Estimates, from a fitted model

# ML-estimated electron affinity [electron volts]; ML-estimated Debye temperature [K]; ML-estimated formation enthalpy [eV atom⁻¹]; ML-estimated rigidity modulus [GPa]
FeS1.536Se0.384 (No. 205): 4.08 570 -0.54 121
Ge0.39Si0.61 (Cmce): 4.13 480 -0.04 59
SnGeH5Br3N2: 3.36 169 -0.51 7.2
CsPdCl3: 4.01 143 -1.38 6.6
IrSr3S5: 3.13 266 -1.62 29.2
Sr3TiPd9O14: 4.03 400 -1.51 59
TeS: 4.36 166 0.00 12.4
I0.988Sn0.012: 4.59 98.1 -0.05 4.68
Y4B6S15: 3.59 374 -1.25 31.7
Zn0.4Sn1.6N2: 4.14 394 0.02 68
CdHo2B2Se3S4: 3.67 230 -1.20 21.3
MoCa3O5: 2.22 488 -2.91 59
CH6OAuBr3: 3.89 144 -0.41 4.68
SrAg2GeSe4: 4.32 176 -0.77 15.3
PtBr4 (No. 61): 5.24 125 -0.35 8.3